Estimates, from a fitted model

# ML-estimated Young modulus [GPa]; ML-estimated linear expansion coefficient [10⁻⁶/K]; ML-estimated formation energy [eV/atom]; ML-estimated atomic volume [Å³]
NdDy₂PO₇: 171 8.5 -3.6 12.9
Zr3SiC2: 298 7.8 -1.0 14.8
SnZr₅: 122 9.0 -0.37 23
Cu₂B₄W: 320 7.5 -0.14 9.1
SrZnGe: 84 16.4 -0.53 25
Dy₂FeSi₂: 157 10.8 -0.74 19.1
Ag₂Se₀.₉₉S₀.₀₁ (space group P2₁2₁2₁, orthorhombic): 38.9 20.8 -0.14 20
GePt₅: 156 9.9 -0.19 15.0
Nb₁₂.₀₃Co₀.₉₇: 112 8.1 -0.03 17.5
Ta₀.₃₁₆₈Nb₀.₀₁₃₂Fe₀.₂₂Al₀.₄₅: 264 9.4 -0.36 14.8
Ta₀.₈₈Zr₀.₁₂Os: 310 5.8 -0.37 16.1
Sr₃AgBiTe₃Se₂: 53 16.2 -1.3 31
EuBi₂: 49.2 17.6 -0.75 32
Eu2Ti2SnGeC: 118 11.5 -0.68 21
Sm₃TaO₇ (space group Fm-3m, cubic): 198 9.0 -3.7 14.0
NbC0.931N0.049: 473 7.5 -0.73 11.0
K₂LiInN₂: 72 20.7 -0.25 17.0
Ti2Nb3S2N3: 282 8.6 -1.4 12.7
MgSTaTe: 99 11.0 -0.9 20
Cu₀.₉₃Ni₀.₀₇: 145 16.0 0.00 11.7
DyGa₄Co: 151 14.1 -0.50 16.9
EuNi₄Sb₁₂: 109 12.7 -0.31 23
Al₄.₆₂Rh₁.₃₈: 186 12.1 -0.63 15.3
Ti₀.₉₂W₀.₀₈C: 475 7.9 -0.9 10.5
Sm2Hf2O7: 235 8.4 -3.8 13.5
Ta₀.₃V₀.₇C: 484 8.0 -0.62 9.8
Rb3Y2I3O15: 66 21.5 -1.5 16.4
BaTiWO6 (space group P312): 114 7.6 -2.9 14.4
Ti0.95In0.05: 121 9.5 -0.06 17.7
Zr₀.₀₂Ta₀.₉₈C₀.₉₉: 509 6.9 -0.75 11.0
Zr₀.₈₈V₀.₁₂B₂: 500 6.6 -1.0 10.0
Re₆BiAs₁₅: 220 8.1 -0.15 17.9